Formula	Functional	Remark	Work of interfacial separation [J/m²]
SrTiO3(100) (Pm-3m) with a LiTl(100) (Pm-3m) overlayer	ML-r²SCAN+rVV10	this method failed a lab check	1.70
YGa2(0001) (P6/mmm) with an InGaN2(010) (Pmc2_1) [wurtzite (10-10)] overlayer	ML-r²SCAN+rVV10	this method failed a lab check	3.06
CaO(100) (Fm-3m) with a Ba3P2O8(0001) (R-3m) overlayer	ML-r²SCAN+rVV10	this method failed a lab check	0.45
La2Hf2O7(110) (Fd-3m) with an Y2BiO2(001) (I4/mmm) overlayer	ML-r²SCAN+rVV10	this method failed a lab check	1.05
CaI2(0001) (P-3m1) with a TiAl(101) (P4/mmm) overlayer	ML-r²SCAN+rVV10	this method failed a lab check	0.26
Li2CN2(101) (I4/mmm) with a BaMg2P2(0001) (P-3m1) overlayer	ML-r²SCAN+rVV10	this method failed a lab check	0.69
HfO2(100) (P4_2/nmc) with a RbBr(110) (Fm-3m) overlayer, lattice match 3	ML-r²SCAN+rVV10	this method failed a lab check	0.59
ZrSiS(001) (P4/nmm) with a Ni3Sn4(100) (C2/m) overlayer	ML-r²SCAN+rVV10	this method failed a lab check	1.47
P-3m1 Ag2BaS2(0001) on Ia-3 Dy2O3(110)	ML-r²SCAN+rVV10	this method failed a lab check	0.97
P4/mmm TiAl(110) on P-4m2 CdZnTe2(100) [zincblende (110)]	ML-r²SCAN+rVV10	this method failed a lab check	1.24
F-43m ZrCoBi(110) on I-42d AgGaSe2(101)	ML-r²SCAN+rVV10	this method failed a lab check	1.41
MoTe2(0001) (P6_3/mmc) with a Nb2O5(100) (C2/c) overlayer	ML-r²SCAN+rVV10	this method failed a lab check	0.37
NbB(010) (Cmcm) with a RuTe2(100) (Pa-3) overlayer, lattice match 3	ML-r²SCAN+rVV10	this method failed a lab check	3.05
P-43m Cu3NbS4(110) on I-4 Cu2ZnSnSe4(100)	ML-r²SCAN+rVV10	this method failed a lab check	0.66
SrAu2O4(110) (I4_1/a) with a ZnGeN2(010) (Pna2_1) overlayer, lattice match 2	ML-r²SCAN+rVV10	this method failed a lab check	1.98
NiSi2(111) (Fm-3m) with a ScAl3(111) (Pm-3m) overlayer	ML-r²SCAN+rVV10	this method failed a lab check	2.11
Mg3P2O8(011) (P2_1/c) with a ZrO2(001) (P4_2/nmc) overlayer	ML-r²SCAN+rVV10	this method failed a lab check	0.84
BP(110) (F-43m) with a Sn(110) (I4_1/amd) overlayer	ML-r²SCAN+rVV10	this method failed a lab check	1.44
Rb2HgO2(001) (I4/mmm) with a KLaTe2(10-14) (R-3m) overlayer	ML-r²SCAN+rVV10	this method failed a lab check	0.38
Pm-3m Na3OCl(100) on F-43m AlP(110)	ML-r²SCAN+rVV10	this method failed a lab check	1.42
SrRuO3(010) (Pnma) with a Zr3AlN(001) (Cmcm) overlayer	ML-r²SCAN+rVV10	this method failed a lab check	5.35
InGaAs2(100) (P-4m2) [zincblende (110)] with a SrF2(111) (Fm-3m) overlayer	ML-r²SCAN+rVV10	this method failed a lab check	0.52
CdAs2(110) (I4_122) with a TaN(100) (Fm-3m) overlayer	ML-r²SCAN+rVV10	this method failed a lab check	1.24
Ga2O3(100) (C2/m) with an In(001) (I4/mmm) overlayer	ML-r²SCAN+rVV10	this method failed a lab check	0.43